Machine-learning estimates, not calculations

Q: What does ML-r²SCAN+rVV10 give for P6/mmm CoSn(10-10) on P63mc AlN(11-20) (remark: this method failed a lab check: work of separation)?
A: The work of interfacial separation is 1.76 J/m².

Task: estimate the ML-r²SCAN+rVV10 result for P-3m1 HfTe2(0001) on Pnma PdSi(111).
Answer: work of interfacial separation 0.85 J/m²

Task: estimate the ML-r²SCAN+rVV10 result for P-3m1 Ta2C(0001) on a P4/mmm BaNb7O9(001) substrate.
Answer: work of interfacial separation 2.01 J/m²

Q: What does ML-r²SCAN+rVV10 give for I-42d ZnSnP2(110) on a Pnnm PtO2(100) substrate?
A: The work of interfacial separation is 2.33 J/m².